Li8VZnB2O11 (P1) | ML-r²SCAN+U, with HSE06's ε∞ | static dielectric constant κ: 7.1
monoclinic MgGa2O4 (P21/c, no. 14) | ML-r²SCANh | static dielectric constant κ: 8.5